Surrogate-model predictions

body-centered tetragonal In(101)/hexagonal Hf(10-10) | ML-estimated r2SCAN+rVV10 | work of separation: 2.58 J/m^2
Sr(001) on top of C-terminated antiperovskite-structured Ti3AlC(001) | ML-estimated r2SCAN+rVV10 (remark: this method has passed no lab check, and failed one on pairs that react) | work of separation: 1.44 J/m^2
cubic Ir(100)/orthorhombic LaYO3(100) | ML-estimated r2SCAN+rVV10 (remark: this method failed a lab check: work of separation) | work of separation: 2.02 J/m^2
Fd-3m MgCu2(111) on Fm-3m Ag(111) | ML-estimated r2SCAN+rVV10 | work of separation: 2.62 J/m^2
C2/m TaAs2(10-1) on C2/m MgV2O6(10-1) | ML-estimated r2SCAN+rVV10 (remark: this method failed a lab check: work of separation) | work of separation: 0.76 J/m^2
hexagonal Ru(0001)/cubic HoTl(110) | ML-estimated r2SCAN+rVV10 | work of separation: 3.42 J/m^2
Pm-3m MgPd(110) on P6/mmm SrPd5(11-21) | ML-estimated r2SCAN+rVV10 | work of separation: 2.59 J/m^2
tetragonal Nb5Se4(110)/tetragonal ZrH2(112) | ML-estimated r2SCAN+rVV10 | work of separation: 1.53 J/m^2
cubic ScPt3(110)/cubic YPt3(100) | ML-estimated r2SCAN+rVV10 | work of separation: 4.16 J/m^2
cubic FeRh(100)/cubic Mo3Ge(100) | ML-estimated r2SCAN+rVV10 | work of separation: 4.6 J/m^2
cubic YSe(100)/orthorhombic Sr3Sn2O7(100) | ML-estimated r2SCAN+rVV10 (remark: this method failed a lab check: work of separation) | work of separation: 1.66 J/m^2
cubic TaIr3(110)/L12 VIr3(100) | ML-estimated r2SCAN+rVV10 | work of separation: 6.08 J/m^2
WC-type ZrTe(10-11)/CsCl-type YbIn(111) | ML-estimated r2SCAN+rVV10 | work of separation: 1.99 J/m^2
P-6m2 InSe(0001) on R-3m KYS2(0001) | ML-estimated r2SCAN+rVV10 | work of separation: 0.22 J/m^2
zinc-blende AlSb(110)/tetragonal MgH2(110) | ML-estimated r2SCAN+rVV10 | work of separation: 0.89 J/m^2
hexagonal C(0001)/antiperovskite Ti3AlN(100) | ML-estimated r2SCAN+rVV10 | work of separation: 0.78 J/m^2
anti-ThCr2Si2-type La2BiO2(103)/fluorite-type PtIn2(110) | ML-estimated r2SCAN+rVV10 | work of separation: 1.12 J/m^2
cubic SrPd2(111)/bcc Ta(100) | ML-estimated r2SCAN+rVV10 | work of separation: 2.82 J/m^2
L12 ScRh3(110)/orthorhombic BaAu2P4(001) | ML-estimated r2SCAN+rVV10 (remark: this method failed a lab check: work of separation) | work of separation: 3.74 J/m^2
Pt(111) on top of CrB-structured NbB(010) | ML-estimated r2SCAN+rVV10 (remark: this method has passed no lab check, and failed one on pairs that react) | work of separation: 5.46 J/m^2
fluorite-type NiSi2(111)/hexagonal YCu5(0001) | ML-estimated r2SCAN+rVV10 | work of separation: 3.01 J/m^2
TiN(001) on top of anti-CdI2-structured Nb2C(01−11) | ML-estimated r2SCAN+rVV10 (remark: this method has passed no lab check, and failed one on pairs that react) | work of separation: 2.9 J/m^2
tetragonal Zr3Te(100)/cubic TlBr(100) | ML-estimated r2SCAN+rVV10 (remark: this method failed a lab check: work of separation) | work of separation: 1.18 J/m^2
hexagonal NiSb(10-10)/rhombohedral NaLuS2(0001) | ML-estimated r2SCAN+rVV10 (remark: this method failed a lab check: work of separation) | work of separation: 0.43 J/m^2
cubic RuAl(111)/zircon-type CaCrO4(101) | ML-estimated r2SCAN+rVV10 (remark: this method failed a lab check: work of separation) | work of separation: 1.91 J/m^2
Cu3Au(111) on top of Hf-terminated aluminium diboride-structured HfB2(0001) | ML-estimated r2SCAN+rVV10 (remark: this method has passed no lab check, and failed one on pairs that react) | work of separation: 4.21 J/m^2
rhombohedral Ni3C(10-14)/rock-salt KH(110) | ML-estimated r2SCAN+rVV10 (remark: this method failed a lab check: work of separation) | work of separation: 1.45 J/m^2
β′-NbRu(111)/cubic MgAu(110) | ML-estimated r2SCAN+rVV10 | work of separation: 3.06 J/m^2
cubic RuAl(100)/cubic LuRh2(110) | ML-estimated r2SCAN+rVV10 | work of separation: 4.47 J/m^2
Fd-3m YPt2(110) on Fm-3m Pd(110) | ML-estimated r2SCAN+rVV10 | work of separation: 4.17 J/m^2
tetragonal CoSn2(110)/trigonal Ti3O(10-10) | ML-estimated r2SCAN+rVV10 | work of separation: 3.19 J/m^2
cubic RuAl(110)/half-Heusler VFeSb(110) | ML-estimated r2SCAN+rVV10 (remark: this method failed a lab check: work of separation) | work of separation: 4.46 J/m^2